Surrogate-model predictions for materials that may not exist (not calculations)

AgCdAl$_2$S$_4$ (I$\bar{4}$2m, #121), S interstitial, growth conditions most conducive to defect formation; ML-r2SCAN with HSE06 band edges (remark: further charges may be stable); defect formation energy of the +1 charge state for E$_F$ at the valence band edge 1.1 eV
Li3AlSi2Se2S4 (Pna21), Ti on Al's site, in the growth that favours it most; ML-r2SCAN+rVV10 with HSE06 band edges (remark: further charges may be stable); defect formation energy of the +1 charge state for E$_F$ at the valence band edge -0.2 eV
Al$_4$AsP$_3$ (P$\bar{4}$3m, #215), H in an interstitial position, growth conditions most conducive to defect formation; ML-r2SCAN with HSE06 band edges (remark: further charges may be stable); defect formation energy of the +1 charge state for E$_F$ at the valence band edge 0.8 eV
Ir$_2$S$_3$ (Pbcn, #60), F incorporated on the S sublattice, growth conditions most conducive to defect formation; ML-r2SCAN with HSE06 band edges (remark: further charges may be stable); defect formation energy of the +1 charge state for E$_F$ at the valence band edge 0.7 eV
SrAg$_3$As$_2$P$_{11}$ (P2$_1$, #4), Si incorporated on the As sublattice, growth conditions most conducive to defect formation; ML-r2SCAN+rVV10 with HSE06 band edges (remark: further charges may be stable); defect formation energy of the +1 charge state for E$_F$ at the valence band edge 1.3 eV
CdAl$_2$S$_4$ (Ia$\bar{3}$, #206), S interstitial, growth conditions most conducive to defect formation; ML-r2SCAN with HSE06 band edges (remark: further charges may be stable); defect formation energy of the +1 charge state for E$_F$ at the valence band edge 0.6 eV
Cu$_2$Ge$_2$SeS$_3$ (C2, #5), F incorporated on the Se sublattice, growth conditions most conducive to defect formation; ML-r2SCAN with HSE06 band edges (remark: further charges may be stable); defect formation energy of the +1 charge state for E$_F$ at the valence band edge 0.7 eV
RbKTe (Pnma, #62), F incorporated on the Te sublattice, growth conditions most conducive to defect formation; ML-r2SCAN+rVV10 with HSE06 band edges (remark: further charges may be stable); defect formation energy of the +1 charge state for E$_F$ at the valence band edge -0.8 eV